- LuZnBO4 in C2/m, (001) surface: ML-RPBE H adsorption energy (RPBE) 1.28 eV